Machine-learning estimates, not calculations

| Crystal | Functional | Remark | Work of separation [J/m²] |
|---|---|---|---|
| Sc₂C(0001) grown on CdGeAs₂(101) | ML-r²SCAN+rVV10 | this method failed a lab check: work of separation | 2.12 |
| V₃Si(100) grown on Mg₂Ge(110) | ML-r²SCAN+rVV10 | this method failed a lab check: work of separation | 2.22 |
| YGa₂(101̄1) grown on FeAs₂(010) | ML-r²SCAN+rVV10 | this method failed a lab check: work of separation | 1.61 |
| C2/m TaSb2(20-1) on Im-3m Fe(111) | ML-r²SCAN+rVV10 | - | 2.34 |
| cubic NbN(100) grown on CdAs₂O₆(101̄0) | ML-r²SCAN+rVV10 | this method failed a lab check: work of separation | 3.17 |
| Sr(111)/MgWO₄(1̄11) | ML-r²SCAN+rVV10 | this method failed a lab check: a work of adhesion's change between two substrates | 1.32 |
| YMg(100) grown on Tc(0001) | ML-r²SCAN+rVV10 | - | 3.25 |
| Pbcn W2C(010) on P4/mmm CoPt(100) | ML-r²SCAN+rVV10 | - | 4.75 |
| P6/mmm NbB2(10-11) on P6/mmm YGa2(10-11) | ML-r²SCAN+rVV10 | - | 2.16 |
| SrAu₂O₄(112) grown on hexagonal CdS(101̄0) | ML-r²SCAN+rVV10 | - | 1.09 |
| Pm-3m FeRh(100) on Fd-3m NdMg2(100) | ML-r²SCAN+rVV10 | - | 3.15 |
| Cmcm ZrSi2(010) on F-43m GaAs(100) | ML-r²SCAN+rVV10 | this method failed a lab check: work of separation | 2.47 |
| P4/mbm Mo3B2(110) on Fm-3m CoSi2(111) | ML-r²SCAN+rVV10 | - | 4.38 |
| Li₃As(101̄1) grown on hexagonal BN(0001) | ML-r²SCAN+rVV10 | - | 0.35 |
| P-3m1 Ba3MgNb2O9(11-20) on F-43m BeTe(110) | ML-r²SCAN+rVV10 | - | 1.12 |
| Re(0001)/B-terminated YB₂(0001) | ML-r²SCAN+rVV10 | this method has passed no lab check, and failed one on pairs that react | 6.2 |
| Ca(111)/TaN-terminated ε-TaN-type TaN(112̄1) | ML-r²SCAN+rVV10 | this method has passed no lab check, and failed one on pairs that react | 2.22 |
| Al(001)/KTaO₃(110) | ML-r²SCAN+rVV10 | this method failed a lab check: a work of adhesion's change between two substrates | 1.12 |
| R-3 CaPtF6(01-12) on P3121 GaPO4(10-10) | ML-r²SCAN+rVV10 | - | 0.7 |
| Al(111) grown on CaB₂O₄(001) | ML-r²SCAN+rVV10 | this method failed a lab check: work of separation | 0.56 |
| Sr₂In₂O₅(100) grown on KMgH₃(110) | ML-r²SCAN+rVV10 | - | 2.12 |
| P2/c NiWO4(120) on P-3m1 Ba5Nb4O15(0001) | ML-r²SCAN+rVV10 | - | 1.08 |
| hexagonal NbN(101̄0) grown on Ti₅Si₃(101̄0) | ML-r²SCAN+rVV10 | - | 4.13 |
| Pd₃S(001) grown on BeO₂H₂(001) | ML-r²SCAN+rVV10 | this method failed a lab check: work of separation | 0.65 |